Ge0.17Si0.06Se0.77 glass; ML-r²SCAN+rVV10 (remark: a learned potential made the glass); elastic modulus 12.5 GPa
amorphous Si44Zr26Sr19Fe11 oxynitride with 44% N; ML-r²SCAN+rVV10 (remark: a learned potential made the glass); elastic modulus 109 GPa
Ta0.66Si0.34O2.33 glass; ML-r²SCAN+rVV10 (remark: a learned potential made the glass); elastic modulus 79 GPa
amorphous Si66Zr34 oxide; ML-r²SCAN+rVV10 (remark: a learned potential made the glass); elastic modulus 73 GPa
amorphous Zr52Mo48 oxide; ML-r²SCAN+rVV10 (remark: a learned potential made the glass); elastic modulus 76 GPa
amorphous Hf60Nb22La18 oxide; ML-r²SCAN+rVV10 (remark: a learned potential made the glass); elastic modulus 117 GPa
In0.48Zn0.3W0.14Si0.08O1.6 glass; ML-r²SCAN+rVV10 (remark: a learned potential made the glass); elastic modulus 90 GPa
amorphous Si51Y19Mg18Ba12 oxynitride with 16% N; ML-r²SCAN+rVV10 (remark: a learned potential made the glass); elastic modulus 92 GPa
Sn0.51Zn0.21Al0.2Ga0.08O1.65 glass; ML-r²SCAN+rVV10 (remark: a learned potential made the glass); elastic modulus 129 GPa
Te0.79Mg0.21O1.79 glass; ML-r²SCAN+rVV10 (remark: a learned potential made the glass); elastic modulus 48.6 GPa
amorphous Si42La21Mg19Sr18 oxide; ML-r²SCAN+rVV10 (remark: a learned potential made the glass); elastic modulus 78 GPa
amorphous Hf37Si26Zr22Cu15 oxide; ML-r²SCAN+rVV10 (remark: a learned potential made the glass); elastic modulus 110 GPa